A fitted model's guesses for possibly hypothetical materials (not calculations)

[ML-r²SCAN+rVV10 with HSE06 band edges] AlHg₂CuSe₄ [I4̄], N_Se defect (remark: further charges may be stable): acceptor ionization energy (-1/0) = 0.01 eV
[ML-r²SCAN and r²SCAN+rVV10] Ge₂PbS₆ [C2/m]: low-frequency dielectric constant = 16.0
[ML-DFT-r2SCAN] I-doped Al at 650 K: Gibbs free energy of grain boundary segregation = -1.78 eV
[ML-r²SCAN with HSE06 band edges] Fe₃Si/AlGaN₂(0001̄) (remark: this method failed a lab check): Schottky barrier height for electrons = 1.54 eV
[ML-r²SCAN+rVV10 with HSE06 band edges] Co(0001) bonded to lithium niobate-structured LiTaO₃(112̄0): Schottky barrier height for electrons = 1.47 eV
[ML-DFT-r2SCAN] crystalline Zr3W on amorphous HfO2 with 4.5 O/nm² between them (remark: a learned potential made the glass): unrelaxed work of separation = 3.46 J/m²
[ML-DFT-r2SCAN] a-SiO₂/a-HfO₂ interface with Tb–Eu oxide interlayer (cation ratio 75:25) (remark: a learned potential made the glass; this method failed a lab check; the HfO2 is largely crystalline): Vt shift = -0.424 V
[ML-DFT-r2SCAN] Hf₂CAs [R3m]: predicted E_gap = 0.00 eV
[ML-r²SCAN with HSE06 band edges] Al₄MgTe₇ [C2/c], Al_Mg defect, Δμ at the growth limit of lowest defect ΔHf (remark: further charges may be stable): defect formation enthalpy with the Fermi energy at midgap = 0.63 eV
[ML-r²SCAN+rVV10] single-layer ZrNCl/Cu(100) interface: unrelaxed work of separation W_sep = 0.44 J/m²
[ML-DFT-r2SCAN] non-crystalline La₂₂.₁Zr₁₇.₄O₄₆N₁₄.₅ (remark: a learned potential made the glass): DC dielectric constant = 26.5
[ML-r²SCAN with hybrid band edges] Si₀.₆Sm₀.₄O₁.₈ on single-layer WSe₂ (remark: a learned potential made the glass; this method failed a lab check; 4f levels left out): conduction-edge offset (barrier for electrons) = 2.07 eV
[ML-DFT-r2SCAN] Ga2TiSe5 [C2/m], (001) surface: surface energy γ = 0.05 J/m²
[ML-DFT-r2SCAN] MoInAuS₄ [P2₁], temperature: 300: direction-averaged phonon thermal conductivity of the isotopically pure crystal at 300 K from the Boltzmann transport equation with r2SCAN = 2.53 W/m-K
[ML-DFT-r2SCAN] CrNa₂Te₂ [Pnnm], single Te ↔ Na site swap, charge: 0: total energy change on exchanging the positions of two nearby atoms = 2.99 eV
[ML-DFT-r2SCAN] Cr₂ScRb₃S₆ [C2/m]: electron effective mass = 1.96 m0
[ML-r²SCAN+rVV10 with HSE06 band edges] La(001) bonded to Al₂O₃(011̄2) (corundum type): Schottky barrier height for electrons = 3.02 eV
[ML-DFT-HSE06] Ra₂PO₃N [Pnma]: electronic contribution to the dielectric constant = 3.51
[ML-r²SCAN+rVV10] bilayer Zr2AsSe2 (remark: this method failed a lab check): interfacial work of separation = 0.343 J/m²
[ML-DFT-r2SCAN] Au₃RhMg₂ [Pm]: shear modulus of elasticity = 38.6 GPa
[ML-DFT-r2SCAN] ZrGe₂O₆ [Ama2]: enthalpy of formation = -2.39 eV per atom
[ML-DFT-r2SCAN] Li (metallic lithium) [P6₃/mmc], dilute solid solution of selenium: solution energy E_sol (elemental solute reference) = -2.47 eV
[ML-r²SCAN with HSE06 band edges] ZnTiN₂ (zinc titanium nitride) [P6₃/mmc], Hᵢ defect, Δμ at the growth limit of lowest defect ΔHf (remark: further charges may be stable): defect formation enthalpy with the Fermi energy at midgap = 0.79 eV
[ML-r²SCAN with HSE06 band edges] CuS/CdZnTe₂(110) (remark: this method failed a lab check): Schottky barrier height for electrons = 0.84 eV
[ML-r²SCAN+rVV10] non-crystalline Si₀.₈₆₁N₀.₁₃₉:H (21 at.% H, 2.368 g/cm3) (remark: a learned potential made the glass): modulus of elasticity in tension = 110 GPa
[ML-DFT-r2SCAN] amorphous Fe75B21P4 (remark: a learned potential made the glass): mass density ρm = 7.21 g/cm³
[ML-r²SCAN+rVV10] non-crystalline Bi₂₂.₆Hf₁₇.₁O₄₄.₆N₁₅.₇ (remark: a learned potential made the glass): modulus of elasticity in tension = 82 GPa
[ML-DFT-r2SCAN] Ni2LiAl3 [P4/mmm], (001) surface: surface energy γ = 0.97 J/m²
[ML-r²SCAN with HSE06 band edges] Sr/diamond(110) (remark: this method failed a lab check): Schottky barrier height for electrons = 3.87 eV
[ML-DFT-r2SCAN] non-crystalline Si₁₉.₁Ta₈.₂Al₅.₆O₆₇.₁ (remark: a learned potential made the glass): ΔE_form = -2.94 eV per atom
[ML-DFT-r2SCAN] Ga2SiN3 [Cm], (101) surface: ionization potential = 5.54 eV
[ML-r²SCAN+rVV10] MoV₁₂Ti₃N₇ [P6̄m2]: enthalpy of formation = -1.07 eV per atom